Machine-learning estimates, not calculations

ML-r2SCAN+rVV10 run on Ir2Si (100) (Pnma) deposited on copper tantalum sulfide (100) (P-43m) (remark: this method failed a lab check: work of separation) finished: W_sep = 2.08 J/m2
ML-r2SCAN+rVV10 run on P63/mmc AuSn(10-11) on Fm-3m CaO(100) (remark: this method failed a lab check: work of separation) finished: W_sep = 0.8 J/m2
ML-r2SCAN+rVV10 run on P21/m TiS3(001) on R-3m RbSmO2(10-14) finished: W_sep = 0.67 J/m2
ML-r2SCAN+rVV10 run on calcium stannate (001) (Pnma) deposited on BaAu2P4 (001) (Fddd) finished: W_sep = 1.09 J/m2
ML-r2SCAN+rVV10 run on chromium nitride (100) (Fm-3m) deposited on hafnium silicate (110) (I4_1/amd) finished: W_sep = 1.4 J/m2
ML-r2SCAN+rVV10 run on calcium fluoride (110) (Fm-3m) deposited on tin monosulfide (100) (Pnma) finished: W_sep = 0.4 J/m2
ML-r2SCAN+rVV10 run on lanthanum (111) on top of divanadium carbide (110) (ζ-Fe2N structure) (remark: this method has passed no lab check, and failed one on pairs that react) finished: W_sep = 3 J/m2
ML-r2SCAN+rVV10 run on barium (110) on top of tungsten disilicide (101) (molybdenum disilicide structure) (remark: this method has passed no lab check, and failed one on pairs that react) finished: W_sep = 2.11 J/m2